The numbers that follow are not calculations or measurements: all are machine-learned estimates of what the specified method would give. Some random noise has been added.

Checked the ML-HSE binding energy (positive if they attract) (between neutral defects) for the W_Ge–Li_i center in diamond-cubic Ge and got 1.55 eV.
The film-substrate work of separation (including relaxation, with the impurity remaining on the surface where it is more stable) for Re(0001) on Ta-terminated Ta2B(001) with 9.0 atoms of hydrogen per square nanometre where the two meet (remark: not checked against measurements), according to ML-r²SCAN, is 3.8 J m-2.
The ML-r2SCAN+rVV10 data give the relaxed separation work for the interface between Al3Sc(111) and MgF2(110) containing 5.9e14 atoms/cm² of magnesium (remark: this method failed a lab check: a work of adhesion's change between two substrates) as 0.6 J m-2.
Going by ML-r2SCAN+rVV10, the separation energy per unit area (after relaxation, impurity kept on the side that minimizes the energy) for a film of Pt(111) on Ni2B(101) with an amount of hydrogen equivalent to 0.86 ML at the interface (remark: this method has passed no lab check, and failed one on pairs that react) should be about 3.0 J m-2.
Estimated relaxed adhesion energy (work per area to split the interface, minimized over which surface keeps the impurity) for the Ir(111)-on-Ta2O5(111) interface carrying 1.0e15 atoms/cm² of nitrogen (remark: not checked against measurements) (ML-r²SCAN): 0.5 J m-2.
For a system consisting of the Cu(Y)-V(O) associate in C-type Y2O3, the ML-HSE Eb (energy released on pairing) for neutral pair from neutral constituents is 6.5 eV.
The ML-r²SCAN prediction for the bulk-to-interface segregation energy of the Zr_i defect at the Cu/Si(110) interface (remark: an idealized interface) is -1.63 eV.
ML-r2SCAN+rVV10 | Pt(111) deposited over 1.3e15 sulfur atoms per square centimetre on O-terminated PtCoO2(0001) (remark: this method has passed no lab check, and failed one on pairs that react) | impurity-modified work of separation | about 0.4 J m-2
Using ML-HSE, we find that the binding energy (positive if they attract) (between neutral defects) for the v_La–Zr_La complex in rhombohedral LaAlO3 is about 4.00 eV.
When a substitutional phosphorus atom located at the Ge(100)/Bi (arsenic type) boundary (remark: an idealized interface) is treated with ML-r²SCAN, the segregation energy (final minus initial energy as the dopant leaves the semiconductor interior for the best interface site) is about -0.6 eV.
ML-HSE neutral-state binding energy for the nearest-neighbour configuration of titanium at a site normally held by W and substitutional palladium on the W site in monolayer WS2: 1.32 eV.
With the ML-HSE functional, the association energy (energy cost of separating the pair) for neutral defects for Cu_i–Zr_i in zinc-blende carborundum works out to 1.7 eV.
We consider a single carbon interstitial held at a vacancy whose nearest neighbours include two Zn in diamond-cubic Ge (Fd-3m), for which the ML-HSE incremental binding energy (separate cluster and interstitial minus the combined complex, all neutral) is 4.13 eV.
ML-HSE predicts the complex binding energy (positive means attraction) for neutral pair from neutral constituents for F on O's site next to Sb on Si's site in α-quartz SiO2 (P3221) to be 2.86 eV.
The ML-HSE number for the binding energy (neutral defects, isolated defects minus complex) of a N–Br defect pair (N_{Si}–Br_{Ge}) in zinc-blende Si₀.₅Ge₀.₅ (chemically ordered alloy) is about 2.4 eV.
Next is an interface between Ba and Si(100) containing one beryllium atom in place of a host Si atom (remark: an idealized interface), where ML-r²SCAN puts the segregation energy at -2.00 eV.
For a system consisting of the silicon-chlorine pair (Si$_\text{Ga}$–Cl$_\text{Sb}$) in zinc blende gallium antimonide (F$\bar{4}$3m), the ML-HSE association energy for neutral pair from neutral constituents (energy released on pairing) is 0.21 eV.
